These calculated values have been blurred a little, so none is exact

Calculations on S on O's site next to Sn on Ga's site in β-Ga2O3 with approximate HSE06 yield a position of the +3/+1 level above the VBM of 1.4 eV.
Calculations on As on Ga's site next to As on Ga's site in zinc-blende GaAs with approximate HSE06 yield a position of the +3/+2 level above the VBM of 0.07 eV.
Calculations on a B atom occupying a Ga site paired with a Ga_i interstitial in wurtzite GaN with approximate HSE06 yield a ε(+1/0) above the valence band maximum of 2.77 eV.
Calculations on F occupying one O site adjacent to the O interstitial in HfZrO4 [Pc] (an ordered alloy) with approximate HSE06 (remark: the host may rearrange around F_O–O_i(+1); F_O–O_i(-1) has rearranged away from the named sites) yield a position of the +1/-1 level above the VBM of 2.25 eV.
Calculations on the nearest-neighbour configuration of Mg at a site normally held by Al and Si substituting for Al in sapphire (Al2O3) with approximate HSE06 yield a +1/0 level, VBM-referenced of 0.3 eV.
Calculations on a B_Si substitution next to substitutional carbon on the silicon sublattice in β-Si3N4 with approximate HSE06 yield a transition level above valence band (-2/-3) of 5.09 eV.
Calculations on a N_O substitution in A-La2O3 with approximate HSE06 (remark: the host may rearrange around N_O(+2)) yield a +2/0 thermodynamic level (from VBM) of 2.09 eV.
With approximate HSE06, we obtain for the S_Si-S_Si complex in silicon a +1/0 ionization level above the VBM of 0.74 eV.